Read every value below as a machine-learned estimate of what the stated method would give, not as a calculation or measurement. Some random noise has been added.

With the estimated r²SCAN functional, the relaxed work of adhesion for Sn(100) on VN(001) with 3/4 ML of oxygen trapped beneath the film (remark: not checked against measurements) works out to about 1.0 J/m².
Turning to interstitial gold trapped by a monovacancy with two Sn substituted in its first shell in diamond-cubic germanium (remark: all defects neutral), the estimated HSE06 stepwise interstitial binding energy amounts to 3.7 eV.
As for a nearest-neighbor Mn(Ge)–La(Si) pair in zinc-blende Si₀.₅Ge₀.₅ (an ordered alloy), the pair binding energy (positive if bound) for neutral defects with estimated HSE06 comes out at about 1.6 eV.
Estimated HSE06 binding energy (energy cost of separating the pair) for neutral pair from neutral constituents for the Nb$_{i}$–Sr$_{Y}$ center in C-type Y$_{2}$O$_{3}$: 4.6 eV.
For a system consisting of the Be–Sb complex (BeSi–SbSi) in diamond cubic silicon (Fd-3m), the estimated HSE06 E_b (energy released on pairing) for neutral pair from neutral constituents is about 1.7 eV.
When platinum occupying one W site next to the Be_W substitutional defect in ML WSe$_2$ is treated with estimated HSE06, the pair binding strength (energy by which the neutral pair lies below its separate neutral constituents) is 1.9 eV.
The estimated r²SCAN data give the segregation energy (dopant energy at the best interface site minus that inside the semiconductor) for a single niobium interstitial at the a-SnO$_2$/Si(001) interface (remark: an idealized interface; a learned potential made the glass) as about -1.1 eV.
The value we adopt for the estimated r²SCAN+rVV10 relaxed work of separation (cost per unit area of detaching the film, with the impurity on the more favourable face) of Au(001) on polar orthorhombic hafnia-structured ZrO$_2$(210) with 1.2e15 atoms/cm² of boron between them (remark: this method failed a lab check: a work of adhesion's change between two substrates) is 1.55 J/m².
The predicted pair binding energy for neutral defects (energy released on pairing) for the Mo_{In}-Cr_{In} associate in zinc-blende InP (F-43m, no. 216), using estimated HSE06, is about 0.2 eV.
